A fitted model's guesses for real and hypothetical materials (not calculations).

We ran ML-r²SCAN with HSE06's shift on amorphous B59Y41 oxynitride with 24% N (remark: a learned potential made the glass; this method failed a lab check) and found that its estimated Tauc gap energy ET is 4.75 eV.

We ran ML-r²SCAN+rVV10 on Cs2CoTe2 (cesium cobalt telluride) (Ibam) and found that its hole effective mass is 3.18 m0.

We ran ML-r²SCAN+rVV10 on a-HfS (atomic ratio Hf:S = 37:63) (remark: a learned potential made the glass) and found that its mass per unit volume is 8.01 g/cm3.

When the interface between Os(0001) and BaO(001) is calculated with ML-r²SCAN+rVV10 with HSE06 band edges, the n-type barrier height is 1.96 eV.